Estimated by a model fitted to DFT

Q: What does estimated r²SCAN+rVV10 give for P42/mmc PtS(110) on I4/mmm Ca2ZnN2(110)?
A: The separation work is 1.16 J/m^2.

Q: What does estimated r²SCAN+rVV10 give for a Ta5Ge3(110) (I4/mcm)/Gd2BiO2(001) (I4/mmm) junction?
A: The separation work is 2.94 J/m^2.

Task: estimate the estimated r²SCAN+rVV10 result for P63/mmc TaS2(0001) on P-6m2 NbN(10-12).
Answer: separation work 2.65 J/m^2

Task: estimate the estimated r²SCAN+rVV10 result for a NdMg2(111) (Fd-3m)/TiN(100) (Fm-3m) junction.
Answer: separation work 1.64 J/m^2

Q: What does estimated r²SCAN+rVV10 give for a Cu(110) (Fm-3m)/ZrB12(110) (Fm-3m) junction?
A: The separation work is 3.68 J/m^2.

Q: What does estimated r²SCAN+rVV10 give for Ru(0001) on PtSi(011) (MnP structure) (remark: this method has passed no lab check, and failed one on pairs that react)?
A: The ideal work of separation (W_sep) is 3.82 J/m^2.

Task: estimate the estimated r²SCAN+rVV10 result for a LaRh2(110) (Fd-3m)/Si2N2O(100) (Cmc2_1) junction (remark: this method failed a lab check: work of separation).
Answer: separation work 3.02 J/m^2

Task: estimate the estimated r²SCAN+rVV10 result for an YZn(111) (Pm-3m)/HfB12(111) (Fm-3m) junction.
Answer: separation work 4.38 J/m^2

Q: What does estimated r²SCAN+rVV10 give for a LaCuO3(10-14) (R-3c)/Zr3Ge(100) (P4_2/n) junction?
A: The separation work is 5.67 J/m^2.

Task: estimate the estimated r²SCAN+rVV10 result for an AlN(0001)B (P6_3mc)/AgScO2(0001) (R-3m) junction.
Answer: separation work 2.85 J/m^2

Task: estimate the estimated r²SCAN+rVV10 result for an AlGa3N4(010) (Cm) [wurtzite (11-20)]/MgTiO3(01-12) (R-3) junction.
Answer: separation work 2.77 J/m^2

Q: What does estimated r²SCAN+rVV10 give for a WC(10-10) (P-6m2)/LiCoO2(0001) (R-3m) junction (remark: this method failed a lab check: work of separation)?
A: The separation work is 1.05 J/m^2.